## Mo(110) on Sr-ended SrVO3(001) (cubic perovskite structure)
ML-r2SCAN+rVV10 results
remark: this method failed a lab check
interface separation energy: 1.26 J/m2

## film of Hf(0001) on Pb-terminated PbTiO3(100) (tetragonal perovskite structure)
ML-r2SCAN+rVV10 with HSE06 band edges results
Schottky barrier Φ_n: 0.53 eV

## amorphous La2O3-WO3-Y2O3 (37.4 mol% WO3 and 4.1 mol% Y2O3, balance La2O3)
ML-r2SCAN with HSE06's shift results
remark: a learned potential made the glass; this method failed a lab check
estimated optical band gap E_g from the Tauc plot: 4.41 eV

## Ru7Ti [P4/mmm]
ML-r2SCAN results
compression modulus: 298 GPa

## GaMoTa [I4mm], (105) slab
ML-r2SCAN results
surface energy: 2.49 J/m2

## Pd3ZrSc2 [P4/mmm]
ML-r2SCAN results
Drude plasma frequency: 5.41 eV

## TiMg6O8 [Fm-3m], Tm_Mg defect
ML-r2SCAN with HSE06 band edges results
remark: further charges may be stable; 4f levels left out
donor level (+/0) above E_v: 4.68 eV

## KRuIr3Ge4 [Pma2], (100) surface
ML-r2SCAN results
surface energy: 0.44 J/m2